ML estimates for possibly hypothetical materials (not calculations).

| Crystal | Space group | System | Theory | Remark | Result |
|---|---|---|---|---|---|
| monoclinic BaAu2P3 | No. 14 | tellurium-on-phosphorus substitution, growth conditions giving the lowest defect formation energy | ML-r2SCAN with HSE06 band edges | further charges may be stable | formation energy with Fermi level at valence band top (charge 0) 1.8 eV |
| orthorhombic CsAgHfSe3 | No. 63 | - | ML-r2SCAN+SOC | - | r2SCAN gap with the coupling 0.9 eV |
| Tl2ScPuBr6 | P21/c | - | ML-r2SCAN+U | - | predicted band gap with spin-orbit coupling 1.4 eV |
| tetragonal SrCa2Ga2Si4 | No. 139 | - | ML-r²SCAN | probably metallic, and in good metals electrons carry most of the heat | minimum lattice thermal conductivity 0.82 W/(m K) |